Calculated results with some random noise added

| formula | system | theory | remark | pairing energy (positive = bound) for Nb_Ti⁺ + Vac_Ti⁰ + h⁺ → (Nb_Ti-Vac_Ti)²⁺ [eV] |
|---|---|---|---|---|
| anatase (titania) | Nb_Ti-Vac_Ti | approximate HSE06 | the host may rearrange around Nb_Ti–v_Ti(+2); the host may rearrange around v_Ti(0) | 0.64 |